Crystal	Space group	Method	Result
Sr2ZnIn3	Pmm2	ML-DFT (r2SCAN)	E 65 GPa
orthorhombic Cu<sub>2</sub>InS<sub>3</sub>	Imm2	ML-DFT (r2SCAN)	elastic constant C<sub>11</sub> 119 GPa